| Crystal | Space group | Functional | Formation energy per atom [eV atom⁻¹] |
|---|---|---|---|
| C14Na26CdN2O14S2 | P-1 | ML-r2SCAN+rVV10 | -1.1 |
| Fe5 Ga1 Se1 Si2 Te3 | Pmm2 | ML-DFT-r2SCAN | -0.1 |
| Nb2 V5 Zr1 | R3m | ML-DFT-r2SCAN | 0.1 |
| Rb1 S1 Si1 Te2 Tl1 | P2_1 | ML-r2SCAN+rVV10 | -0.7 |
| Au2 Sc2 Zr1 | P4/mbm | ML-DFT-r2SCAN | -0.6 |
| Ag5 Hf1 Mg1 Nb3 Ru6 Zn2 | Cmcm | ML-DFT-r2SCAN | -0.2 |
| HfRhI | Pnma | ML-DFT-r2SCAN | -0.7 |
| Zr4C2SN3F12 | P-1 | ML-DFT-r2SCAN | -2.9 |
| Pt1 S10 Sm4 Th1 | P2_1 | ML-r2SCAN+rVV10 | -2.0 |
| Tm3N2 | P-3m1 | ML-r2SCAN+rVV10 | -1.7 |
| In1 Ru2 Zr1 | Fm-3m | ML-DFT-r2SCAN | -0.5 |
| B6 Ga1 Rh12 | Im-3 | ML-DFT-r2SCAN | -0.3 |